Surrogate-model predictions

ML-HSE06 gives a complex of antisite B on the N sublattice and an Y dopant on a B site (B_N–Y_B) in h-BN a binding energy (B_N^{-2} + Y_B^{0} → (B_N-Y_B)^{-2}, isolated defects minus complex) of 1.01 eV.